Surrogate-model predictions

When the oxygen–aluminum complex (O(i)–Al(Hf)) in monoclinic hafnium oxide is calculated with ML-predicted hybrid DFT (HSE06), the pair binding energy (Al(Hf)^- + O(i)^+ -> (Al(Hf)–O(i))^0, positive if bound) is 1.2 eV.